Pb(100) (Fm-3m) on a MgB4(101) (Pnma) substrate by ML-r2SCAN+rVV10 (remark: this method failed a lab check) -> W_sep 1.43 J m⁻²
TiAlN2(001) (P4/mmm) [rock salt (100)] on a ZnSe(111)A (F-43m) substrate by ML-r2SCAN+rVV10 (remark: this method failed a lab check) -> W_sep 1.12 J m⁻²
I4/mmm WSi2(001) on P21/c Bi2O3(010) by ML-r2SCAN+rVV10 (remark: this method failed a lab check) -> W_sep 1.54 J m⁻²
R-3m RbSmS2(0001) on P4/nmm BiOF(001) by ML-r2SCAN+rVV10 (remark: this method failed a lab check) -> W_sep 0.21 J m⁻²
Fm-3m LaN(100) on P-1 Nb2Se9(001) by ML-r2SCAN+rVV10 (remark: this method failed a lab check) -> W_sep 1.02 J m⁻²
Ni2In3(0001) (P-3m1) on an AlInP2(100) (P-4m2) [zincblende (110)] substrate by ML-r2SCAN+rVV10 (remark: this method failed a lab check) -> W_sep 1.29 J m⁻²
LaRu2(110) (Fd-3m) on an AgI(111)B (F-43m) substrate by ML-r2SCAN+rVV10 (remark: this method failed a lab check) -> W_sep 1.78 J m⁻²
V3Sb(100) (Pm-3n) on an Al2O3(100) (C2/m) substrate by ML-r2SCAN+rVV10 (remark: this method failed a lab check) -> W_sep 1.09 J m⁻²
Im-3m Ra(110) on Fm-3m LiF(100) by ML-r2SCAN+rVV10 (remark: this method failed a lab check) -> W_sep 0.13 J m⁻²
PaAs2(001) (P4/nmm) on a SnSe(010) (Cmcm) substrate by ML-r2SCAN+rVV10 (remark: this method failed a lab check) -> W_sep 0.53 J m⁻²
R-3m YOF(0001) on R-3m NiCl2(0001) by ML-r2SCAN+rVV10 (remark: this method failed a lab check) -> W_sep 0.24 J m⁻²
AgInO2(01-12) (R-3m) on a C(111) (Fd-3m) substrate by ML-r2SCAN+rVV10 (remark: this method failed a lab check) -> W_sep 2.99 J m⁻²
Im-3m Na(100) on I41/amd NbBO4(110) by ML-r2SCAN+rVV10 (remark: this method failed a lab check) -> W_sep 1.11 J m⁻²
P4/mmm MnPd(110) on Pnma TiSi(001) by ML-r2SCAN+rVV10 (remark: this method failed a lab check) -> W_sep 2.98 J m⁻²
SrMg2N2(0001) (P-3m1) on a NaTlO2(10-11) (R-3m) substrate by ML-r2SCAN+rVV10 (remark: this method failed a lab check) -> W_sep 1.36 J m⁻²
TiGa3(001) (I4/mmm) on a Si2N2O(100) (Cmc21) substrate, lattice match 2 by ML-r2SCAN+rVV10 (remark: this method failed a lab check) -> W_sep 2.69 J m⁻²
LaSb(100) (Fm-3m) on a GeTe(110) (Fm-3m) substrate, lattice match 4 by ML-r2SCAN+rVV10 (remark: this method failed a lab check) -> W_sep 0.69 J m⁻²
SrMoO4(001) (I41/a) on a Cu3TaSe4(110) (P-43m) substrate by ML-r2SCAN+rVV10 (remark: this method failed a lab check) -> W_sep 0.56 J m⁻²
Zr3Te(100) (I-4) on a BaTe(100) (Fm-3m) substrate by ML-r2SCAN+rVV10 (remark: this method failed a lab check) -> W_sep 1.05 J m⁻²
MgF2(110) (P42/mnm) on a Ca2Ga2O5(010) (Ima2) substrate by ML-r2SCAN+rVV10 (remark: this method failed a lab check) -> W_sep 1.27 J m⁻²
Sn(110) (I41/amd) on a NbP(103) (I41md) substrate, lattice match 2 by ML-r2SCAN+rVV10 (remark: this method failed a lab check) -> W_sep 1.53 J m⁻²
GeO2(10-10) (P3121) on a SrNb4O6(001) (P4/mmm) substrate by ML-r2SCAN+rVV10 (remark: this method failed a lab check) -> W_sep 2.46 J m⁻²
Pb(100) (Fm-3m) on a SrF2(110) (Fm-3m) substrate by ML-r2SCAN+rVV10 (remark: this method failed a lab check) -> W_sep 0.32 J m⁻²
Sn(110) (I41/amd) on a NdS2(100) (P21/c) substrate by ML-r2SCAN+rVV10 (remark: this method failed a lab check) -> W_sep 0.57 J m⁻²